We used a machine-learned model to estimate what the named method would give for every value below; these are not calculations or measurements. Some random noise has been added.

The predicted interstitial trapping energy (energy before capture minus energy after, neutral charge states throughout) for the complex formed when the Au interstitial joins the dopant-decorated vacancy N2V in germanium, using ML-HSE06, is about 3.7 eV.
According to ML-HSE06, the attachment energy (one extra neutral interstitial joining a neutral cluster, positive if bound) for Ni at an interstitial site added to a monovacancy with four S substituted in its first shell in silicon equals about 0.4 eV.
As for the Au interstitial held at a vacant site bordered by four Be in substitutional positions in Si (Fd-3m), the capture energy (drop in energy on adding one neutral interstitial to the neutral cluster) with ML-HSE06 comes out at 4.2 eV.
We consider a dopant-vacancy complex of composition Se3BiV in Ge (Fd-3m) (remark: all defects neutral), for which the ML-HSE06 total cluster binding energy is 8.38 eV.
Turning to the Ru interstitial attached to a vacancy whose nearest neighbours include four Be in silicon, the ML-HSE06 attachment energy (one extra neutral interstitial joining a neutral cluster, positive if bound) amounts to 2.57 eV.
Next is a vacancy with three Bi and one As on neighbouring lattice sites in Ge (Fd-3m), where ML-HSE06 puts the total binding energy (energy released on assembling the neutral cluster from isolated neutral defects) at about 6.8 eV.
Here the trap binding energy (last interstitial only, all species neutral, positive if trapped) for the Fe_i defect attached to a vacancy whose nearest neighbours include three P in Si is given by ML-HSE06 as 3.3 eV.
Going by ML-HSE06, the binding energy (neutral pair relative to its separate neutral parts, positive if bound) for the first-neighbour pair formed by substitutional Mg on the Ge site and a single Li atom replacing Si in SiGe should be 2.3 eV.
System: the vacancy-dopant cluster Ga3SbV in Ge (Fd-3m); functional: ML-HSE06; total binding energy (energy released on assembling the neutral cluster from isolated neutral defects): 2.8 eV.
The ML-HSE06 prediction for the pair binding energy (energy of the isolated neutral defects minus that of the neutral pair) of SiGe, ordered as zinc blende (the real alloy is random) with a single S atom replacing Ge sitting right next to the Ru_i defect is about 1.0 eV.
For Cr occupying one Ge site next to interstitial Mn in SiGe, ordered as zinc blende (the real alloy is random) (remark: all defects neutral), we find the ML-HSE06 defect-defect binding energy to be about 2.3 eV.
We report the ML-HSE06 defect binding energy (pair and separate parts all uncharged, positive means bound) for the As-on-Ge substitution adjacent to an interstitial Fe atom in SiGe, ordered as zinc blende (the real alloy is random) as 0.35 eV.
Here the pair stabilization energy (energy saved by combining two neutral defects into a neutral complex) for a single N interstitial paired with Al at a site normally held by Ge at nearest-neighbour distance in SiGe (F-43m) is given by ML-HSE06 as 1.8 eV.
